Task: estimate the ML-r2SCAN+rVV10 result for Sr4BiAsO in I4mm, No. 107 (remark: without LO-TO splitting).
Answer: highest optical phonon frequency at Γ 320 1/cm

Task: estimate the ML-r²SCAN result for Ba2GaTaO6 in I4/m (at 300 K).
Answer: phonon thermal conductivity of the isotopically pure crystal 6.0 W/mK

Task: estimate the ML-r2SCAN+rVV10 with HSE06 band edges result for the zinc blende-type silicon carbide (110)–vanadium(110) interface.
Answer: Schottky barrier Φ_n 0.51 eV

Q: What does ML-r²SCAN give for CaInKF6 in P3, No. 143?
A: The conduction-band effective mass is 0.69 m0.

Q: What does ML-r2SCAN+rVV10 give for lutetium orthovanadate (100) on top of cadmium germanium arsenide (110) (remark: this method failed a lab check)?
A: The ideal work of separation (W_sep) is 0.62 J/m^2.

Task: estimate the ML-r2SCAN+rVV10 result for LaZn2GeBiP2O12 in P-1, No. 2.
Answer: formation energy per atom -2.35 eV atom⁻¹

Task: estimate the ML-r2SCAN with HSE06 band edges result for B on C's site in ScAlCO in P63mc (in the growth that favours it most) (remark: further charges may be stable).
Answer: E_form (E_F at midgap) 1.89 eV

Task: estimate the ML-r²SCAN result for TiGa/a-ZrO2 (remark: a learned potential made the glass).
Answer: ideal work of separation with unrelaxed surfaces 2.56 J/m^2

Task: estimate the ML-r2SCAN with HSE06 band edges result for a Nb3Pt contact to InGaP2(001) (remark: this method failed a lab check).
Answer: Schottky barrier Φ_n 0.76 eV

Q: What does ML-HSE06 give for SCN2 in R-3m?
A: The ε_∞ is 3.00.

Task: estimate the ML-r2SCAN+U result for KTlCoO3 in I-43m, No. 217.
Answer: hole effective mass m_h* 4.2 m0

Task: estimate the ML-HSE06 + SOC result for the In0.0625Ga0.9375As0.125Sb0.875/indium phosphide interface on In0.375Al0.4375Ga0.1875Sb(001) (remark: this method failed a lab check).
Answer: electron barrier from the first layer into the second layer -0.14 eV

Task: estimate the ML-r²SCAN result for Fr2KYF6 in C2/c, No. 15.
Answer: conduction-band effective mass 0.46 m0

Q: What does ML-RPBE give for a (111) slab of Mg5Tl2Ga in I4/mcm, No. 140?
A: The E_vac − E_F is 3.63 eV.

Q: What does ML-HSE06 + SOC give for the In0.5Al0.5As0.3125P0.6875/germanium interface on GaAs(001) (remark: this method failed a lab check)?
A: The electron barrier from the first layer into the second layer is -0.19 eV.

Q: What does ML-r²SCAN give for largely disordered CuHf on amorphous Al2O3 with 2 O/nm² between them (remark: a learned potential made the glass)?
A: The ideal work of separation with unrelaxed surfaces is 3.54 J/m^2.

Q: What does ML-r²SCAN give for LaYScVPt4 in P4/mmm, No. 123?
A: The formation energy per atom is -1.05 eV atom⁻¹.

Q: What does ML-r²SCAN give for a (010) slab of Ca3Sn2C in P2/c, No. 13?
A: The E_vac − E_F is 3.30 eV.

Q: What does ML-r2SCAN+rVV10 give for FrHICl in Pm?
A: The conduction-band effective mass is 0.37 m0.

Q: What does ML-r²SCAN give for Sc3Ru2PdIn3 in P-62m?
A: The plasma frequency is 3.43 eV.

Q: What does ML-HSE06 give for Mg4Si10S23F2 in C2, No. 5?
A: The estimated E_g is 3.94 eV.

Task: estimate the ML-r2SCAN with HSE06 band edges result for interstitial Ba in Ba2NbN3 in C2/c (remark: further charges may be stable).
Answer: (+/0) CTL above the VBM 2.49 eV

Task: estimate the ML model of a dielectric-dependent hybrid + SOC result for the lanthanum aluminate/barium titanate interface on LSAT(001) (remark: this method failed a lab check).
Answer: electron barrier from the first layer into the second layer -2.03 eV

Task: estimate the ML-HSE06 result for a gold-on-strontium antisite defect (Au_Sr) in SrAu2O4 in P-4, No. 81 (remark: further charges may be stable).
Answer: (+/0) CTL above the VBM 0.69 eV